Estimates, from a fitted model

Table. ML-estimated C33 [GPa].
Mn2O4W: 225
tetragonal BiCr (I4_1md): 90
B2CCo2Yb: 309
K4O19Sm3V5: 118
Pt2.9Ni0.1Te4: 73
trigonal ordered K1.5Li0.5CrO4 (P-3m1): 56
LiRu6: 410
HoCrSeS6: 59
rhombohedral Nb0.1F0.9O2 (R3m): 18.9
F2: 11.0
Si7Ti10: 245
CaV3Pt6: 295
hexagonal Sr0.1Yb0.9 (P6_3/mmc): 30.5
CePt5Rh: 327
As3FNi5Se12: 94
B2CFe2Ho: 289